Q: What does ML-r2SCAN+rVV10 shifted to the HSE06 gap give for Cs3AuS2 (space group R-3c)?
A: The maximum theoretical PV efficiency for a 0.5-micrometer-thick absorber (direct absorption only) is 0.9 %.

Q: What does ML-r2SCAN shifted to the HSE06 gap give for AgGa4Se5NO6 (space group Pm, #6)?
A: The maximum theoretical PV efficiency for a 0.5-micrometer-thick absorber (direct absorption only) is 12.0 %.

Task: estimate the ML-r2SCAN shifted to the HSE06 gap with spin–orbit coupling result for Pb2SeBr2 (space group P-3m1, #164).
Answer: maximum theoretical PV efficiency for a 0.5-micrometer-thick absorber (direct absorption only) 24.3 %

Task: estimate the ML-r2SCAN shifted to the HSE06 gap result for MgPdSeO6 (space group P312).
Answer: maximum theoretical PV efficiency for a 0.5-micrometer-thick absorber (direct absorption only) 0.9 %

Q: What does ML-r2SCAN shifted to the HSE06 gap give for NaPClF3 (space group P-1, #2)?
A: The maximum theoretical PV efficiency for a 0.5-micrometer-thick absorber (direct absorption only) is 0.0 %.

Task: estimate the ML-r2SCAN shifted to the HSE06 gap result for Ca3C3Se (space group P-6m2, #187).
Answer: maximum theoretical PV efficiency for a 0.5-micrometer-thick absorber (direct absorption only) 7.0 %

Task: estimate the ML-r2SCAN+U shifted to the HSE06 gap result for BSnNbO6 (space group P42nm).
Answer: maximum theoretical PV efficiency for a 0.5-micrometer-thick absorber (direct absorption only) 0.0 %

Task: estimate the ML-r2SCAN shifted to the HSE06 gap result for RhAgLi2F8 (space group Cmmm, #65).
Answer: maximum theoretical PV efficiency for a 0.5-micrometer-thick absorber (direct absorption only) 18.1 %

Q: What does ML-r2SCAN+rVV10 shifted to the HSE06 gap give for MoWTiO8 (space group P3m1, #156)?
A: The maximum theoretical PV efficiency for a 0.5-micrometer-thick absorber (direct absorption only) is 0.1 %.

Q: What does ML-r2SCAN shifted to the HSE06 gap give for PdNaF5 (space group C2/c, #15)?
A: The maximum theoretical PV efficiency for a 0.5-micrometer-thick absorber (direct absorption only) is 3.3 %.

Task: estimate the ML-r2SCAN+rVV10 shifted to the HSE06 gap result for Ge12H12Cl2O8U (space group P-1, #2).
Answer: maximum theoretical PV efficiency for a 0.5-micrometer-thick absorber (direct absorption only) 4.0 %

Q: What does ML-r2SCAN shifted to the HSE06 gap give for PaGdSr2O6 (space group P21/c, #14)?
A: The maximum theoretical PV efficiency for a 0.5-micrometer-thick absorber (direct absorption only) is 0.0 %.

Q: What does ML-r2SCAN+rVV10 shifted to the HSE06 gap give for C14H10F2As2 (space group Pc)?
A: The maximum theoretical PV efficiency for a 0.5-micrometer-thick absorber (direct absorption only) is 0.0 %.

Q: What does ML-r2SCAN+rVV10 shifted to the HSE06 gap give for Cs2SnCl6 (space group Fm-3m)?
A: The maximum theoretical PV efficiency for a 0.5-micrometer-thick absorber (direct absorption only) is 0.0 %.

Q: What does ML-r2SCAN shifted to the HSE06 gap give for AlSi2C4P (space group I-42m, #121)?
A: The maximum theoretical PV efficiency for a 0.5-micrometer-thick absorber (direct absorption only) is 1.2 %.

Q: What does ML-r2SCAN shifted to the HSE06 gap with spin–orbit coupling give for Pr4Ca3C2Br10 (space group C2/m, #12)?
A: The maximum theoretical PV efficiency for a 0.5-micrometer-thick absorber (direct absorption only) is 21.0 %.

Task: estimate the ML-r2SCAN+rVV10 shifted to the HSE06 gap result for MgCs2BrCl3 (space group I4mm, #107).
Answer: maximum theoretical PV efficiency for a 0.5-micrometer-thick absorber (direct absorption only) 0.0 %

Q: What does ML-r2SCAN+rVV10 shifted to the HSE06 gap give for Cs2Ba2SrO4 (space group R3m)?
A: The maximum theoretical PV efficiency for a 0.5-micrometer-thick absorber (direct absorption only) is 1.4 %.

Task: estimate the ML-r2SCAN shifted to the HSE06 gap result for Pd2AgS3 (space group P-3m1, #164).
Answer: maximum theoretical PV efficiency for a 0.5-micrometer-thick absorber (direct absorption only) 18.5 %

Q: What does ML-r2SCAN+U shifted to the HSE06 gap give for NaU2O6 (space group Imma)?
A: The maximum theoretical PV efficiency for a 0.5-micrometer-thick absorber (direct absorption only) is 2.2 %.

Task: estimate the ML-r2SCAN shifted to the HSE06 gap result for CoAgBiSbO6 (space group P21/c).
Answer: maximum theoretical PV efficiency for a 0.5-micrometer-thick absorber (direct absorption only) 11.3 %

Task: estimate the ML-r2SCAN+rVV10 shifted to the HSE06 gap result for C17H13NbO2 (space group P21, #4).
Answer: maximum theoretical PV efficiency for a 0.5-micrometer-thick absorber (direct absorption only) 2.1 %

Task: estimate the ML-r2SCAN shifted to the HSE06 gap result for AlBa4ON3 (space group Pbca, #61).
Answer: maximum theoretical PV efficiency for a 0.5-micrometer-thick absorber (direct absorption only) 11.9 %

Q: What does ML-r2SCAN shifted to the HSE06 gap give for GeFe4O7 (space group P3, #143)?
A: The maximum theoretical PV efficiency for a 0.5-micrometer-thick absorber (direct absorption only) is 20.5 %.